# ML estimates

Compound	Symmetry	System	Method	Surface energy [J/m2]
Ni3Os3Rh2Ta4	Pm	(001) face	ML-DFT (r2SCAN)	2.67
Bi4Ca3O24V6	P-1	(021) face	ML-r²SCAN+U	0.53
ReV2W	Fm-3m	(111) face	ML-DFT (r2SCAN)	3.70
AlCdLiMgS4	I-4	(110) face	ML-r²SCAN+rVV10	0.78